Estimates, from a fitted model

The reference value for the ML-estimated Debye temperature of Ca0.01Mn4.99O8 is 404 K.
Exercise 4. Use the fact that the ML-estimated enthalpy of formation from the elements of Na7ZnSb3 is -0.48 eV/atom.
Recall that the ML-estimated Young's modulus E of pyrochlore Y2Zr2O7 is 225 GPa.
K4YAlO5, ML-estimated dielectric constant: 10.4 (RT)